Estimated by a model fitted to DFT

[ML-r2SCAN+rVV10] Fe(111) [Im3̄m]/Ti₂GaC(0001) [P6₃/mmc] interface: work of interfacial separation = 4.33 J/m^2
[ML-r2SCAN+rVV10] MnSb(101̄1) [P6₃/mmc]/Cu(110) [Fm3̄m] interface: work of interfacial separation = 2.41 J/m^2
[ML-r2SCAN+rVV10] P43212 Cu2S(100) on I41/amd Mg2NF(101): work of interfacial separation = 0.88 J/m^2
[ML-r2SCAN+rVV10] Mo₃Ge(111) [Pm3̄n]/Mo₂C(101) [Pbcn] interface: work of interfacial separation = 5.12 J/m^2